Surrogate-model predictions for materials that may not exist (not first-principles results)

Within an ML model of the study of a defect (r²SCAN, against HSE06's band edges), interstitial H in YNbO4 [I41/a] (remark: further charges may be stable) is found to have a defect's formation energy in mid-gap, under the growth that favours it of 0.95 eV.